Values estimated by a neural network for materials that may not exist

orthorhombic VNaCs2O4 in Cmc21 by ML-HSE06 -> electronic permittivity 2.77
cubic Pb3ThO8 in Ia-3 by ML-HSE06 -> electronic permittivity 5.21
hexagonal ordered InSe0.75S0.25 in P63/mmc by ML-HSE06 -> electronic permittivity 6.77
TiV(PO4)3 in R3c by ML-r2SCAN+U and HSE06 -> electronic permittivity 3.88
tetragonal Hf2Zn2BaO7 in I4/mmm by ML-HSE06 -> electronic permittivity 4.09
orthorhombic Sc3Y11TeO20 in P21212 by ML-r2SCAN and r2SCAN+rVV10 -> electronic permittivity 4.25
triclinic Sc6La4Te2Se3O5F10 in P-1 by ML-r²SCAN -> electronic permittivity 5.32
Zn3Bi4Ru2S3O22 in P21212 by ML-r²SCAN -> electronic permittivity 4.96